These calculated values have been blurred a little, so none is exact

GaSb-I, Te_Sb-Zn_Ga complex
functional: approximate HSE06
pair binding energy for a Fermi level at mid-gap: 0.78 eV

orthorhombic Si2N2O, nearest-neighbor pair of a vacant Si site and the N vacancy
functional: approximate HSE06
remark: v_N–v_Si can rearrange into a lower defect
thermodynamic charge transition level (+1/0) from the valence band: 0.97 eV